Surrogate-model predictions

| compound | theory | remark | work of separation [J/m²] |
|---|---|---|---|
| LiBr (110) (Fm3̄m)/Gd₂O₃ (110) (Ia3̄) junction | ML-predicted r2SCAN+rVV10 | - | 0.9 |
| P-31m PbSb2O6(11-20) on P42/mnm MgH2(101) | ML-predicted r2SCAN+rVV10 | - | 1.3 |
| I41/amd Mo2N(100) on Im-3m Mo(111) | ML-predicted r2SCAN+rVV10 | - | 4.1 |
| Pt₂Si (101) (I4/mmm)/Ba₂CaWO₆ (110) (I4/m) junction | ML-predicted r2SCAN+rVV10 | this method failed a lab check: work of separation | 1.3 |
| YPt₃ (110) (Pm3̄m)/NbN (101̄0) (P6̄m2) junction | ML-predicted r2SCAN+rVV10 | - | 2.8 |
| YB₆ (111) (Pm3̄m)/Sn (100) (I4₁/amd) junction | ML-predicted r2SCAN+rVV10 | - | 1 |
| NaLuS₂ (101̄4) (R3̄m)/GaP (110) (F4̄3m) junction | ML-predicted r2SCAN+rVV10 | - | 0.7 |
| NbRu (110) (P4/mmm)/FePt (101) (P4/mmm) junction | ML-predicted r2SCAN+rVV10 | - | 4.5 |